# ML estimates (not simulated directly)

- orthorhombic tantalum tungsten manganese boride (TaW$_{2}$MnB$_{4}$) in Pmm2, no. 25, (010) surface plane: ML-r2SCAN meta-GGA γ$_{surf}$ 2.88 J/m2
- orthorhombic Sc-Pt-Al compound ScPtAl$_{4}$ in Cmcm, no. 63, (021) surface plane: ML-r2SCAN meta-GGA γ$_{surf}$ 1.46 J/m2
- cubic Y$_{4}$Ga$_{12}$Ni$_{4}$IrPd$_{5}$ in Im-3m, no. 229, (211) surface plane: ML-r2SCAN meta-GGA γ$_{surf}$ 1.44 J/m2
- tetragonal Ca-Ir-Zn compound CaIr$_{4}$Zn$_{2}$ in I4/mmm, no. 139, (001) surface plane: ML-r2SCAN meta-GGA γ$_{surf}$ 1.34 J/m2
- Te2O3F2 in P-1, (001) surface: ML-r2SCAN+rVV10 γ$_{surf}$ 0.32 J/m2
- cubic Rb$_{2}$NaSbF$_{6}$ in Fm-3m, no. 225, (210) surface plane: ML-r2SCAN+rVV10 γ$_{surf}$ 0.36 J/m2
- trigonal LaNiIO$_{6}$ in P312, no. 149, (0001) surface plane: ML-r2SCAN meta-GGA γ$_{surf}$ 1.17 J/m2
- orthorhombic LaGe$_{2}$SbPt$_{6}$Se$_{11}$ in Amm2, no. 38, (010) surface plane: ML-r2SCAN+rVV10 γ$_{surf}$ 0.71 J/m2